Within ML-LDA, Ba$_{8}$InAgN$_{3}$ (barium indium silver nitride) (C2/m) is found to have a bulk modulus B$_{0}$ of 24 GPa.
Within ML-r²SCAN, from the Fermi surface, the Ti-Al-Zn-Cr compound TiAl$_{7}$Zn$_{4}$Cr$_{2}$ (I4/mmm) is found to have a mean plasma frequency of 3.2 eV.
The (11-26) surface plane of Ti-Y compound Ti$_{4}$Y$_{3}$ (R-3) was studied in ML-r2SCAN, where its surface energy γ equals 1.3 J/m2.
the junction between GaN and Cd$_{x}$Zn$_{1-x}$O (x = 0.0625) on ZnO(0001) was studied in ML-HSE06 with spin–orbit coupling (remark: this method failed a lab check), where its ΔE$_{c}$ (second layer relative to the first layer) equals -0.5 eV.
Al3Sc(111) on V-ended V3Si(111) (A15 structure) was studied in ML-r²SCAN+rVV10 (remark: this method failed a lab check), where its work of separation equals 3.2 J/m2.
Within ML-r2SCAN, SiO$_{2}$/HfO$_{2}$ (amorphous, dipole layer: Ac oxide, cation dose: 3.6×10¹⁴/cm²) (remark: a learned potential made the glass; this method failed a lab check; the HfO2 is largely crystalline) is found to have a ΔV$_{th}$ of -0.60 V.
melt-quenched amorphous (Ta$_{2}$O$_{5}$)$_{0.364}$(HfO$_{2}$)$_{0.485}$(Al$_{2}$O$_{3}$)$_{0.152}$ was studied in ML-r²SCAN+rVV10 (remark: a learned potential made the glass), where its mass density equals 7.6 g/cc.
Within ML-r²SCAN+rVV10, FeCd$_{6}$Cl$_{14}$ (iron cadmium chloride) (Cmce) is found to have an effective mass of electrons of 0.9 m_e.
A neutral tellurium monovacancy in Cs$_{2}$NaTaTe$_{4}$ (cesium sodium tantalum telluride) (P-1) (Te-rich) was studied in ML-r2SCAN, where its ΔE$_{f}$ equals 3.1 eV.
a-Al$_{0.9}$Si$_{0.1}$O$_{1.55}$/GaSb was studied in ML-r²SCAN with hybrid band edges (remark: a learned potential made the glass; this method failed a lab check), where its conduction band discontinuity (insulator minus the semiconductor) equals 2.5 eV.
Within ML-r²SCAN+rVV10 with HSE06 band edges, Co(0001) on LaInO3(100) (orthorhombic perovskite structure) is found to have an n-SBH of 1.4 eV.
melt-quenched amorphous Ge$_{69}$Sb$_{19}$Te$_{12}$ (at.%) was studied in ML-r²SCAN+rVV10 (remark: a learned potential made the glass), where its mass density equals 5.5 g/cc.
Within ML-r2SCAN, the (110) surface plane of InMg$_{2}$O$_{2}$(PO$_{4}$) (Cmcm) (from the bulk band edges) is found to have a valence band maximum below the vacuum level of 7.0 eV.
Na$_{2}$BiSbSe$_{4}$ (P2/m) was studied in ML-r²SCAN+rVV10, where its bulk modulus B$_{0}$ equals 43 GPa.
the Tc-Zn-Au compound Tc$_{4}$ZnAu (P2$_{1}$/m) was studied in ML-r2SCAN, where its predicted electronic band gap equals 0.0 eV.
Within ML-r2SCAN, Ba2InRuO6 (R-3c) is found to have an effective mass of a hole (m*$_{h}$) of 4 m_e.